Machine-learning estimates, not calculations

With ML-predicted r2SCAN, we obtain for Ge substituting Zn and migrating via a Zn vacancy in charge state 0 in zinc-blende ZnTe a hopping barrier for long-range diffusion of 1.61 eV.